To the reader: each result here is what a machine-learned model estimates the named functional would give, not a calculation or measurement. Some random noise has been added.

According to estimated r2SCAN+rVV10, the relaxed work of adhesion for Fe(110) on NaCl(110) (rock salt type) with O impurities at 1.1e15 cm⁻² where the two meet (remark: this method failed a lab check: a work of adhesion's change between two substrates) equals 0.58 J m⁻².
For vanadium at an interstitial site next to Se at the O position in zinc(II) oxide, we find the estimated hybrid DFT (HSE06) E<sub>b</sub> (positive = bound) for neutral pair from neutral constituents to be about -0.47 eV.
Going by estimated hybrid DFT (HSE06), the complex binding energy (neutral defects, positive means attraction) for a chromium–platinum defect pair (Cr_Ge–Pt_Si) in zinc-blende Si₀.₅Ge₀.₅ (compositionally ordered alloy) should be about 0.8 eV.
What does estimated DFT (r2SCAN) give for the interfacial segregation energy of a single N atom replacing Ge at the interface that Ge(111) forms with Ag (remark: an idealized interface)? about -1.0 eV.
For reference, the estimated DFT (r2SCAN) segregation energy per atom (most stable interface position minus a position inside the semiconductor) for an interface between a-Lu0.8Ti0.2O1.6 and Si(100) containing Cl at an interstitial site (remark: an idealized interface; a learned potential made the glass) is -4.0 eV.
The estimated r2SCAN+rVV10 relaxed separation work (lower of the values for leaving the impurity on the film or on the substrate) for an overlayer of Rh(001) on CaTiO3(100) (orthorhombic perovskite type) with 1.1e15 Cr atoms per square centimetre at the buried interface (remark: this method failed a lab check: a work of adhesion's change between two substrates) is about 2.25 J m⁻².
Going by estimated DFT (r2SCAN), the interfacial segregation energy (energy at the preferred interface site, taking the semiconductor interior as zero) for substitutional In on the Si site at an interface site in the W5Si3 (W5Si3 type)/Si(111) stack (remark: an idealized interface) should be -1.6 eV.
Modelling an overlayer of Pt(111) on Li2SiO3(100) (lithium metasilicate type) with 3.0 atoms/nm² of S at the buried interface (remark: not checked against measurements) with estimated DFT (r2SCAN), one finds that the relaxed separation work (lower of the values for leaving the impurity on the film or on the substrate) is about 0.23 J m⁻².
System: a film of Au(001) on Si-terminated CoSi(111) (FeSi type) with Mg at an areal density of 5.3 nm^-2 at the interface (remark: this method has passed no lab check, and failed one on pairs that react); functional: estimated r2SCAN+rVV10; relaxed film-substrate work of separation: about 2.8 J m⁻².
For reference, the estimated hybrid DFT (HSE06) Eb (> 0 is attractive) for neutral pair from neutral constituents for the Nb-Ag pair (Nb_B–Agᵢ) in zinc blende BAs is 3.15 eV.
Turning to a N–O defect pair (NS–OS) in 2H-molybdenum disulfide, the estimated hybrid DFT (HSE06) binding energy E$_b$ (isolated defects minus complex) for neutral defects amounts to about -0.1 eV.
Q: What is the estimated DFT (r2SCAN) interfacial dopant segregation energy for a substitutional Ge atom at the plane of contact between Sb (arsenic type) and Si(111) (remark: an idealized interface)? A: -0.1 eV.
Using estimated DFT (r2SCAN), we find that the minimum segregation energy (interface minus semiconductor interior, at the most favourable site) for substitutional In on the Ge site at the interface of Pt3Si on Ge(111) (remark: an idealized interface) is -1.2 eV.
What does estimated DFT (r2SCAN) give for the relaxed work of separation (cost per unit area of detaching the film, with the impurity on the more favourable face) of CuPd(110) on Sr-terminated SrVO3(001) (cubic perovskite type) with S at 0.83 monolayer coverage between them (remark: not checked against measurements)? 0.74 J m⁻².
